Surrogate-model predictions for materials that may not exist (not simulated directly).

ML MoS2/VN (100) interface by ML-r²SCAN+rVV10 with HSE06 band edges (remark: this method failed a lab check) => electron barrier 0.2 eV
ML MoSe2/ZrC (100) interface by ML-r²SCAN+rVV10 with HSE06 band edges (remark: this method failed a lab check) => electron barrier 0.3 eV
ML WSi2N4/Mo (100) interface by ML-r²SCAN+rVV10 with HSE06 band edges (remark: this method failed a lab check) => electron barrier 0.3 eV
ML h-BN/NiTe2 interface by ML-r²SCAN+rVV10 with HSE06 band edges (remark: this method failed a lab check) => electron barrier 3.4 eV
ML WSSe (S side down)/Ta (111) interface by ML-r²SCAN+rVV10 with HSE06 band edges (remark: this method failed a lab check) => electron barrier 0.7 eV
monolayer GeS on Pt3Sn(111) by ML-r²SCAN+rVV10 with HSE06 band edges (remark: this method failed a lab check) => electron barrier 1.2 eV
monolayer PtTe2 on Sb(01-12) by ML-r²SCAN+rVV10 with HSE06 band edges (remark: this method failed a lab check) => electron barrier 0.6 eV
ML InSe/ZrC (100) interface by ML-r²SCAN+rVV10 with HSE06 band edges (remark: this method failed a lab check) => electron barrier 0.1 eV
monolayer phosphorene on Mo(110) by ML-r²SCAN+rVV10 with HSE06 band edges (remark: this method failed a lab check) => electron barrier 0.6 eV
ML ZrSe3/Cd (10-10) interface by ML-r²SCAN+rVV10 with HSE06 band edges (remark: this method failed a lab check) => electron barrier 0.4 eV
ML GeS/ZrSiS interface by ML-r²SCAN+rVV10 with HSE06 band edges (remark: this method failed a lab check) => electron barrier 1.6 eV
ML MoSi2N4/Sn (100) interface by ML-r²SCAN+rVV10 with HSE06 band edges (remark: this method failed a lab check) => electron barrier 0.4 eV
ML WS2/Ag (110) interface by ML-r²SCAN+rVV10 with HSE06 band edges (remark: this method failed a lab check) => electron barrier 0.4 eV
monolayer ZrS3 on Y(10-10) by ML-r²SCAN+rVV10 with HSE06 band edges (remark: this method failed a lab check) => electron barrier 0.0 eV
ML SnSe2/Os (10-10) interface by ML-r²SCAN+rVV10 with HSE06 band edges (remark: this method failed a lab check) => electron barrier 0.4 eV
ML antimonene/ZrN (100) interface by ML-r²SCAN+rVV10 with HSE06 band edges (remark: this method failed a lab check) => electron barrier 0.5 eV
ML SnO/Ir (111) interface by ML-r²SCAN+rVV10 with HSE06 band edges (remark: this method failed a lab check) => electron barrier 1.7 eV
ML GaS/TaC (100) interface by ML-r²SCAN+rVV10 with HSE06 band edges (remark: this method failed a lab check) => electron barrier 0.3 eV
ML ZrS2/Tl (10-10) interface by ML-r²SCAN+rVV10 with HSE06 band edges (remark: this method failed a lab check) => electron barrier 0.3 eV
ML α-In2Se3 (octahedral In down)/TiN (110) interface by ML-r²SCAN+rVV10 with HSE06 band edges (remark: this method failed a lab check) => electron barrier -0.1 eV
ML SnSe2/WSi2 (110) interface by ML-r²SCAN+rVV10 with HSE06 band edges (remark: this method failed a lab check) => electron barrier 0.1 eV
monolayer GeS on Cu(111) by ML-r²SCAN+rVV10 with HSE06 band edges (remark: this method failed a lab check) => electron barrier 1.0 eV
ML MoSSe (Se side down)/Al (110) interface by ML-r²SCAN+rVV10 with HSE06 band edges (remark: this method failed a lab check) => electron barrier 0.6 eV
monolayer BiOCl on Pb(111) by ML-r²SCAN+rVV10 with HSE06 band edges (remark: this method failed a lab check) => electron barrier -0.3 eV
monolayer MoSi2N4 on Pt(110) by ML-r²SCAN+rVV10 with HSE06 band edges (remark: this method failed a lab check) => electron barrier 0.5 eV
ML MoS2/AuAl2 (111) interface by ML-r²SCAN+rVV10 with HSE06 band edges (remark: this method failed a lab check) => electron barrier 0.5 eV
ML HfSe2/NiAl (110) interface by ML-r²SCAN+rVV10 with HSE06 band edges (remark: this method failed a lab check) => electron barrier 0.2 eV
ML ZrNCl/TaSe2 interface by ML-r²SCAN+rVV10 with HSE06 band edges (remark: this method failed a lab check) => electron barrier 1.0 eV
monolayer SnSe on Sb(0001) by ML-r²SCAN+rVV10 with HSE06 band edges (remark: this method failed a lab check) => electron barrier 0.9 eV
monolayer MoSe2 on Td-WTe2 by ML-r²SCAN+rVV10 with HSE06 band edges (remark: this method failed a lab check) => electron barrier 0.8 eV
ML PtTe2/NiTe2 interface by ML-r²SCAN+rVV10 with HSE06 band edges (remark: this method failed a lab check) => electron barrier 0.6 eV
monolayer ZrS2 on HfTe2 by ML-r²SCAN+rVV10 with HSE06 band edges (remark: this method failed a lab check) => electron barrier 0.3 eV